Approximate values: calculated results with some random noise added.

For ZrSeS/HfSSe bilayer (remark: this method failed a lab check: barrier for holes), the VBO (HfSSe relative to ZrSeS) expected from approximate r2SCAN+rVV10 with HSE06 band edges is 0.4 eV.
For the charge-state transition level (+1/0) referenced to the VBM for B on C's site next to interstitial H in 3C-SiC (F-43m), the approximate r2SCAN value is about -0.24 eV.
The E_m in the (0 0 1) plane that approximate HSE06 assigns to diffusion of interstitial N in tetragonal TiSrO3 (I4/mcm, no. 140, charge state +3) is 0.61 eV.
Here the CBO (ZrSe2 relative to WSTe) for ZrSe2 on WSTe (remark: unreliable, as it has next to no gap) is given by approximate r2SCAN+rVV10 with HSE06 band edges as about -1.2 eV.
Next is NaCl(110)/SiGe(110), where approximate r2SCAN+rVV10 puts the W_sep at about 0.93 J/m².
The short answer is that the approximate HSE06 E_b (neutral defects, isolated defects minus complex) for a pair made of a Re-on-Mo substitution and an O-on-S substitution (Re_Mo–O_S) in 2H-MoS2 (P6_3/mmc, no. 194) (remark: the donor level of Re_Mo is probably too deep) is -0.36 eV.
At the approximate HSE06 level, the E_b (neutral defects, isolated defects minus complex) for a pair made of interstitial Cu and a Ga-on-Al substitution (Cu_i–Ga_Al) in corundum (Al2O3) is about 1.27 eV.
The predicted CBO (ZnS0.25Se0.75 relative to Ge) for the interface of Ge with ZnS0.25Se0.75 on Ge(110) (remark: this method failed a lab check: barrier for electrons), using approximate HSE06 + SOC, is about 0.00 eV.
In this work, the energy of segregation to the interface from within Si0.75Ge0.25 for substitutional Bi on Ge or Si sites at the Si/Si0.75Ge0.25(001) heterointerface (0.83×10¹⁴ per cm²) (remark: the alloy is an ordered stand-in) at the approximate r2SCAN level is 0.01 eV.
If approximate r2SCAN with HSE06 band edges is used for MgAg/Si(001) (remark: this method failed its lab check), the resulting barrier height Φ_Bp is about -0.04 eV.
The approximate r2SCAN (Ansatz, on VASP's structure, k points: 4) value of the segregation energy with respect to a bulk site for the Al impurity occupying Si site 2 in atomic plane 1 of an amorphous Ti0.33(Si,Ge)0.67 contact to Si0.5Ge0.5 (sample 2, neighbouring atoms: 1 Ti, 2 Ge and 2 Si) is -0.4 eV.
Within approximate HSE06, the E_b (neutral defects, isolated defects minus complex) for a vacancy of Se next to a vacancy of W in 2H-WSe2 (P63/mmc) comes to about 1.75 eV.
[approximate r2SCAN] The 3D migration barrier for diffusion of interstitial Sn in zinc-blende BN (F-43m, no. 216, charge state +2) is 6.57 eV.
The value we adopt for the approximate HSE06 CBO (In0.5Al0.5P relative to In0.5Ga0.5P) of the interface of In0.5Al0.5P on In0.5Ga0.5P(001) is about 0.32 eV.
For the CBO (Al0.125Ga0.875As relative to In0.0625Ga0.9375As0.625P0.375) for the interface of In0.0625Ga0.9375As0.625P0.375 with Al0.125Ga0.875As on GaAs(001), the approximate HSE06 + SOC value is about -0.16 eV.
Approximate HSE06 charge-state transition level (+2/+1) referenced to the VBM for a pair made of an In vacancy and a Si-on-Ga substitution (V_In–Si_Ga) in indium gallium zinc oxide (InGaZnO4) (P2/m, no. 10, an ordered alloy) (remark: Si_Ga–v_In(+2) can rearrange into a lower defect; the host may rearrange around Si_Ga–v_In(+2); a lower state of Si_Ga–v_In(+2) may be missing; Si_Ga–v_In(+1) can rearrange into a lower defect; the host may rearrange around Si_Ga–v_In(+1); Si_Ga–v_In can rearrange into a lower defect): about 0.9 eV.
Approximate r2SCAN binding energy of the solute-vacancy pair (positive when bound) for Ta migration by the vacancy mechanism in W (Im-3m, bcc, on W's site, paired with a vacancy of W): -0.05 eV.
